- amorphous Hf52Al22Zr17Si9 oxide: ML-r²SCAN with HSE06's shift (remark: a learned potential made the glass; this method failed a lab check) predicted Tauc optical gap 5.48 eV
- aluminum (111) on top of tellurium (10-10): ML-r²SCAN+rVV10 with HSE06 band edges (remark: this method failed a lab check) Schottky barrier to the conduction band 0.31 eV
- Os4Sb3Se2S3 (R3): ML-r²SCAN+rVV10 predicted bandgap energy 0.19 eV
- RbY3F10 (Fm-3m), yttrium self-interstitial (Y_i): ML-r²SCAN with HSE06 band edges (remark: further charges may be stable) (+/0) defect level above the top of the valence band 8.14 eV
- Y2TiO5 (Pnma), cobalt dopant on an yttrium site (CoY), growth conditions giving the lowest defect formation energy: ML-r²SCAN with HSE06 band edges (remark: further charges may be stable) defect formation enthalpy with the Fermi energy at midgap 1.66 eV
- V3Cu3BO7 (P21/c), neutral vacancy on the oxygen sublattice (v_O), under oxygen-rich conditions: ML-r2SCAN defect formation enthalpy ΔHf 4.67 eV
- amorphous Si53Al47 oxynitride with 34% N: ML-r2SCAN (remark: a learned potential made the glass) predicted band gap Eg including band-tail states 3.52 eV
- Sb0.21Te0.58Se0.21 glass: ML-r²SCAN with HSE06's shift (remark: a learned potential made the glass; this method failed a lab check) predicted Tauc optical gap 0.63 eV
- LuNbO4 (P2/c), V_O migration, ion charge: -2, path: the easiest: ML-r²SCAN on a learned potential's paths migration energy barrier 0.84 eV
- Si0.49Zn0.3Al0.21O1.595 glass: ML-r²SCAN+rVV10 (remark: a learned potential made the glass) material density 3.15 g/cc
- Hf6N4As (Cmcm), As/Hf site exchange, charge: 0: ML-r2SCAN E_f (close antisite pair) 6.03 eV
- Bi3Zn3N (Fd-3m), (100) face: ML-r2SCAN work function φ 4.28 eV
- film of gold (111) on FeCo (110): ML-r²SCAN+rVV10 (remark: this method failed a lab check) work of separation per unit area 3.27 J/m^2
- Cs3La4Cu5Si3S17 (C2/m): ML-r2SCAN (remark: without LO-TO splitting) highest-frequency Γ mode without LO–TO splitting 575 1/cm
- NaCaAsO4 (Cmcm): ML-r2SCAN total (electronic + ionic) dielectric constant 8.8
- scandium/zinc telluride (110) interface: ML-r2SCAN interface energy per unit area -1.38 J/m^2